Rough figures, taken from calculations and perturbed at random.

Our approximate HSE06+SOC estimate of the band offset VBM(InAs0.375Sb0.625) − VBM(In0.4375Al0.5625Sb) for InAs0.375Sb0.625/In0.4375Al0.5625Sb on InAs0.375Sb0.625(110) (remark: a layer has next to no gap) is 0.2 eV.
For an In0.1875Al0.8125As/AlP heterostructure on a (001) GaAs substrate, the band offset VBM(In0.1875Al0.8125As) − VBM(AlP) expected from approximate HSE06+SOC is 0.5 eV.
The short answer is that the approximate HSE06+SOC band offset VBM(InAs0.375P0.625) − VBM(In0.8125Al0.1875P) for InAs0.375P0.625/In0.8125Al0.1875P on InP(001) is about 0.29 eV.
Note that the approximate HSE06+SOC band offset VBM(In0.625Al0.375As) − VBM(GaAs0.375Sb0.625) for an In0.625Al0.375As/GaAs0.375Sb0.625 heterostructure on a (001) GaAs0.375Sb0.625 substrate is -0.76 eV.
In approximate HSE06+SOC, the band offset VBM(In0.5Ga0.5P) − VBM(Al0.4375Ga0.5625As) associated with an In0.5Ga0.5P/Al0.4375Ga0.5625As heterostructure on a (001) GaAs substrate is -0.2 eV.
We report the approximate HSE06+SOC band offset VBM(In0.1875Ga0.8125As0.5P0.5) − VBM(Al0.0625Ga0.9375As) for an In0.1875Ga0.8125As0.5P0.5/Al0.0625Ga0.9375As heterostructure on a (001) GaAs substrate as about -0.08 eV.
In this work, the band offset VBM(In0.5625Al0.1875Ga0.25P) − VBM(GaAs0.875P0.125) for an In0.5625Al0.1875Ga0.25P/GaAs0.875P0.125 heterostructure on a (110) GaAs substrate at the approximate HSE06+SOC level is about -0.66 eV.
Note on a Zn0.375Cd0.375Mg0.25Se/Cd0.625Mg0.375S0.5Se0.5 heterostructure on a (110) InP substrate: band offset VBM(Zn0.375Cd0.375Mg0.25Se) − VBM(Cd0.625Mg0.375S0.5Se0.5) with approximate HSE06+SOC is about 0.29 eV.
Approximate HSE06+SOC puts the band offset VBM(In0.4375Al0.125Ga0.4375P) − VBM(Ge) for an In0.4375Al0.125Ga0.4375P/Ge heterostructure on a (110) Ge substrate at about -1.12 eV.
Note that the approximate HSE06+SOC band offset VBM(GaP) − VBM(Al0.75Ga0.25As0.5625P0.4375) for GaP/Al0.75Ga0.25As0.5625P0.4375 on GaP(110) is 0.0 eV.
For reference, the approximate HSE06+SOC band offset VBM(AlAs0.6875P0.3125) − VBM(In0.3125Ga0.6875P) for an AlAs0.6875P0.3125/In0.3125Ga0.6875P heterostructure on a (001) Al0.1875Ga0.8125As substrate is about -0.56 eV.
What does approximate HSE06+SOC give for the band offset VBM(GaAs0.0625P0.9375) − VBM(AlP0.9375Sb0.0625) of a GaAs0.0625P0.9375/AlP0.9375Sb0.0625 heterostructure on a (110) GaP substrate? about 0.09 eV.
Using approximate HSE06+SOC, we find that the band offset VBM(Al0.125Ga0.875As0.625Sb0.375) − VBM(In0.6875Al0.3125As) for Al0.125Ga0.875As0.625Sb0.375/In0.6875Al0.3125As on InP(110) is about 0.40 eV.
This section concerns a GaAs0.9375Sb0.0625/AlAs0.875Sb0.125 heterostructure on a (001) GaAs substrate, whose band offset VBM(GaAs0.9375Sb0.0625) − VBM(AlAs0.875Sb0.125) in approximate HSE06+SOC is 0.39 eV.
We consider Al0.875Ga0.125P/Al0.5Ga0.5As0.0625P0.9375 on GaP(001), for which the approximate HSE06+SOC band offset VBM(Al0.875Ga0.125P) − VBM(Al0.5Ga0.5As0.0625P0.9375) is -0.37 eV.
According to approximate HSE06+SOC, the band offset VBM(AlAs0.3125P0.6875) − VBM(In0.1875Al0.8125P) for an AlAs0.3125P0.6875/In0.1875Al0.8125P heterostructure on a (001) AlAs0.3125P0.6875 substrate equals 0.01 eV.
For a PbZrO3/Ba0.5Ca0.5SnO3 heterostructure on a (001) YLuO3 substrate, we find the approximate dielectric-dependent hybrid+SOC band offset VBM(PbZrO3) − VBM(Ba0.5Ca0.5SnO3) to be 1.7 eV.
